Machine-learning estimates for materials that may not exist.

[ML-r²SCAN+rVV10] TaN (110) contact to ML GaTe: ideal work of separation (unrelaxed) = 1.6 J m⁻²
[ML-r²SCAN+rVV10] Sn (100) contact to ML WSSe (Se side down): ideal work of separation (unrelaxed) = 0.4 J m⁻²
[ML-r²SCAN+rVV10] Pt (111) contact to ML ZrS₃: ideal work of separation (unrelaxed) = 1.4 J m⁻²
[ML-r²SCAN+rVV10] Pd (111) contact to ML ZrS₃: ideal work of separation (unrelaxed) = 1.8 J m⁻²
[ML-r²SCAN+rVV10] PtTe₂ contact to ML SnSe: ideal work of separation (unrelaxed) = 0.4 J m⁻²
[ML-r²SCAN+rVV10] Rh (111) contact to ML ZrNCl: ideal work of separation (unrelaxed) = 0.5 J m⁻²
[ML-r²SCAN+rVV10] Sb (01-12) contact to ML MoTe₂: ideal work of separation (unrelaxed) = 0.4 J m⁻²
[ML-r²SCAN+rVV10] Sc (10-10) contact to ML SnS₂: ideal work of separation (unrelaxed) = 8.8 J m⁻²
[ML-r²SCAN+rVV10] Sb (0001) contact to ML ZrS₂: ideal work of separation (unrelaxed) = 0.3 J m⁻²
[ML-r²SCAN+rVV10] monolayer PtTe2 on ZrTe2: ideal work of separation (unrelaxed) = 0.3 J m⁻²
[ML-r²SCAN+rVV10] monolayer α-In2Se3 (tetrahedral In down) on Ag(100): ideal work of separation (unrelaxed) = 0.6 J m⁻²
[ML-r²SCAN+rVV10] monolayer ZrS2 on Ni(111): ideal work of separation (unrelaxed) = 1.6 J m⁻²
[ML-r²SCAN+rVV10] Cu₃Au (111) contact to ML SnS₂: ideal work of separation (unrelaxed) = 1.3 J m⁻²
[ML-r²SCAN+rVV10] ZrTe₂ contact to ML α-In₂Se₃ (octahedral In down): ideal work of separation (unrelaxed) = 0.3 J m⁻²
[ML-r²SCAN+rVV10] monolayer antimonene on Pt3Sn(111): ideal work of separation (unrelaxed) = 1.7 J m⁻²
[ML-r²SCAN+rVV10] Pb (110) contact to ML SnSe₂: ideal work of separation (unrelaxed) = 0.7 J m⁻²
[ML-r²SCAN+rVV10] monolayer WSi2N4 on VSe2: ideal work of separation (unrelaxed) = 0.3 J m⁻²
[ML-r²SCAN+rVV10] monolayer GaTe on PtTe2: ideal work of separation (unrelaxed) = 0.2 J m⁻²
[ML-r²SCAN+rVV10] monolayer WSSe (S side down) on Sb(0001): ideal work of separation (unrelaxed) = 0.2 J m⁻²
[ML-r²SCAN+rVV10] Os (0001) contact to ML Bi₂Se₃: ideal work of separation (unrelaxed) = 2.6 J m⁻²
[ML-r²SCAN+rVV10] Y (10-10) contact to ML MoSSe (S side down): ideal work of separation (unrelaxed) = 3.0 J m⁻²
[ML-r²SCAN+rVV10] Pb (111) contact to ML α-In₂Se₃ (tetrahedral In down): ideal work of separation (unrelaxed) = 0.3 J m⁻²
[ML-r²SCAN+rVV10] monolayer arsenene on Pb(100): ideal work of separation (unrelaxed) = 0.4 J m⁻²
[ML-r²SCAN+rVV10] TaN (110) contact to ML α-In₂Se₃ (tetrahedral In down): ideal work of separation (unrelaxed) = 4.7 J m⁻²
[ML-r²SCAN+rVV10] monolayer SnS on TiTe2: ideal work of separation (unrelaxed) = 0.3 J m⁻²
[ML-r²SCAN+rVV10] monolayer α-In2Se3 (tetrahedral In down) on CoSi2(110): ideal work of separation (unrelaxed) = 0.8 J m⁻²
[ML-r²SCAN+rVV10] monolayer PdS2 on Ni(100): ideal work of separation (unrelaxed) = 2.7 J m⁻²
[ML-r²SCAN+rVV10] Ti₂CCl₂ contact to ML BiOCl: ideal work of separation (unrelaxed) = 0.2 J m⁻²
[ML-r²SCAN+rVV10] monolayer arsenene on IrO2(110): ideal work of separation (unrelaxed) = 2.1 J m⁻²
[ML-r²SCAN+rVV10] As (0001) contact to ML PtS₂: ideal work of separation (unrelaxed) = 0.3 J m⁻²
[ML-r²SCAN+rVV10] Pt (110) contact to ML phosphorene: ideal work of separation (unrelaxed) = 3.7 J m⁻²
[ML-r²SCAN+rVV10] Sn (101) contact to ML GeS: ideal work of separation (unrelaxed) = 0.5 J m⁻²